Predictions of a model fitted to DFT for materials that may not exist.

At the ML-r²SCAN+rVV10 level, bilayer TiSiSe (remark: this method failed a lab check) shows a work of adhesion of 0.464 J m⁻². According to ML-r²SCAN with HSE06's shift, amorphous Al$_{14.1}$Mg$_{12.5}$Hf$_{11.3}$Y$_{2.4}$O$_{59.8}$ (remark: a learned potential made the glass; this method failed a lab check) has an estimated E$_{Tauc}$ of 5.69 eV. According to ML-r²SCAN, La4 Rh18 Sb3 Sr2 (R-3m, No. 166) has a bulk modulus K of 147 GPa. At the ML-r²SCAN+rVV10 level, K6TlPt3I7Br6 (Pmm2) shows an electron effective mass m* of 0.56 mₑ. At the ML-r²SCAN level, a film of LaSn$_{3}$ on AlGaN$_{2}$(0001) shows an areal energy density of the interface of 0.80 J m⁻². At the ML-r²SCAN level, Ga4 Ni4 Sr3 (211) (I-43m, No. 217) shows a surface formation energy of 1.11 J m⁻². At the ML-r²SCAN+rVV10 level, MgSe(100) (Fm-3m) on AgAlO$_{2}$(11-20) (P6$_{3}$/mmc), coincidence cell 2 (remark: this method failed a lab check) shows an interfacial work of separation of 1.01 J m⁻². At the ML-r²SCANh level, Mg2 S1 Sb6 Si3 Zn2 (P1, No. 1) shows a static relative permittivity of 12.0.